Surrogate-model predictions for possibly hypothetical materials (not first-principles results).

We ran ML-DFT-HSE06 on interstitial Sr in SrAg2O2 (space group I41/amd) (remark: further charges may be stable) and found that its donor level (+1/0) above Ev is 2.67 eV.